# Learned estimates of DFT results for materials that may not exist (not simulated directly)

- monoclinic LaYAu4 (C2/m): ML-r2SCAN total DOS at the Fermi energy calculated with SOC 0.45 per eV per atom
- orthorhombic Li2CdTe2 (Pccn), 300 K: ML-r²SCAN+rVV10 v_median of heat-carrying phonons 1.4 km s⁻¹